formula & space group & system & functional & result \\
\hline
ScNi3Zn9 & C2/m & (001) surface & ML-DFT-r2SCAN & energy of adsorption of NH2 (r²SCAN meta-GGA) -0.50 eV \\
Fe3NiPt4 & Pmma, orthorhombic & (011) surface & ML-DFT-r2SCAN & DFT-r2SCAN adsorption energy of atomic hydrogen -0.61 eV \\
Nd2InGa3Pd4 & P-43m, cubic & (211) surface & ML-DFT-r2SCAN & DFT-r2SCAN adsorption energy of atomic hydrogen -0.45 eV \\
Mo3Ga2 & P4/mbm & (201) surface & ML-RPBE & OH adsorption energy (RPBE) -0.85 eV \\
Nb2TcB2 & P4/mbm, tetragonal & (100) surface & ML-DFT-r2SCAN & DFT-r2SCAN adsorption energy of atomic fluorine -2.26 eV \\
SrSm2FeS5 & I4/mcm & (112) surface & ML-RPBE & E_ads(N) from RPBE 1.34 eV \\
PtTe & P63/mmc, hexagonal & (10-10) surface & ML-RPBE & E_ads(H) from RPBE -0.01 eV \\
VNi15Al4 & P4/m, tetragonal & (100) surface & ML-RPBE & E_ads(H) from RPBE -0.66 eV \\
TbNb2Ba4 & I4/mmm, tetragonal & (101) surface & ML-RPBE & E_ads(N) from RPBE -1.76 eV \\
La4TiN3 & P21/m, monoclinic & (103) surface & ML-RPBE & E_ads(H) from RPBE -0.88 eV \\
WRh5Ga4 & P4/mmm, tetragonal & (001) surface & ML-RPBE & E_ads(H) from RPBE -0.29 eV \\
RhAuIn2 & Fmmm & (131) surface & ML-RPBE & E_ads(O) from RPBE 1.10 eV \\
Co2RuSn & Fm-3m, cubic & (211) surface & an ML model of the study of adsorption in HSE06 (starting from r²SCAN+rVV10's structures) & E_ads(H) from HSE06 -0.73 eV \\
Cu9Ge5Au6 & I41md & (112) surface & an ML model of the study of adsorption in HSE06 (starting from r²SCAN's structures) & energy of adsorption of OH from the Heyd–Scuseria–Ernzerhof (HSE06) functional 0.02 eV \\
Mg2Ti6C7 & Fm-3m, cubic & (100) surface & ML-DFT-r2SCAN & DFT-r2SCAN adsorption energy of atomic fluorine -1.66 eV \\
Hf2Cu2Ga & Immm, orthorhombic & (110) surface & ML-DFT-r2SCAN & DFT-r2SCAN adsorption energy of atomic sulfur -3.22 eV \\
LiNiVO4 & Imma, orthorhombic & (101) surface & ML-RPBE & E_ads(N) from RPBE 2.35 eV \\
RbTi2As2 & I4/mmm, tetragonal & (110) surface & ML-RPBE & E_ads(O) from RPBE -2.01 eV \\
HfMo2 & Fd-3m & (311) surface & ML-RPBE & E_ads(S) from RPBE -3.43 eV \\
SrPd2Bi2 & P4/nmm, tetragonal & (113) surface & ML-RPBE & E_ads(C) from RPBE 3.96 eV \\
TlZr6O4N4 & P21/m, monoclinic & (001) surface & ML-RPBE & CO adsorption energy (RPBE) -0.03 eV \\
CoRhGe2 & P21/m & (001) surface & ML-RPBE & E_ads(O) from RPBE 0.73 eV \\
Lu2Pd2Sn & P4/mbm, tetragonal & (221) surface & an ML model of the study of adsorption in HSE06 (starting from r²SCAN's structures) & E_ads(N) from HSE06 -0.50 eV \\
HfV3 & Pm-3m, cubic & (111) surface & ML-BEEF-vdW, on RPBE's structures & H adsorption energy (BEEF-vdW) -0.91 eV \\
LaYCo3 & Cmcm, orthorhombic & (110) surface & an ML model of the study of adsorption in HSE06+D4 (starting from r²SCAN's structures) & energy of adsorption of hydrogen from D4-corrected HSE06 -0.89 eV \\
Fe3AlIn2 & C2/m, monoclinic & (001) surface & an ML model of the study of adsorption in HSE06 (starting from r²SCAN's structures) & energy of adsorption of CO from the Heyd–Scuseria–Ernzerhof (HSE06) functional -1.00 eV \\
BaO & R-3m, rhombohedral & (01-18) surface & ML-RPBE & E_ads(N) from RPBE 1.91 eV \\
Ca5Rh2 & C2/c, monoclinic & (111) surface & ML-DFT-r2SCAN & DFT-r2SCAN adsorption energy of atomic hydrogen -0.75 eV \\
Rb2Sc2NiSe5S & Cmcm, orthorhombic & (001) surface & an ML model of the study of adsorption in HSE06+D4 (starting from r²SCAN's structures) & energy of adsorption of CO from the D4-corrected HSE06 hybrid functional -0.50 eV \\
NbV2O6 & C2/m, monoclinic & (11-3) surface & an ML model of the study of adsorption in HSE06+D4 (starting from r²SCAN's structures) & energy of adsorption of hydrogen from D4-corrected HSE06 -0.34 eV \\
Y2ScCu3Ga4 & P-4m2 & (112) surface & an ML model of the study of adsorption in HSE06 (starting from r²SCAN's structures) & E_ads(C) from HSE06 2.40 eV \\
Sn3Bi & Pm-3m, cubic & (111) surface & ML-DFT-r2SCAN & DFT-r2SCAN adsorption energy of atomic fluorine -0.44 eV \\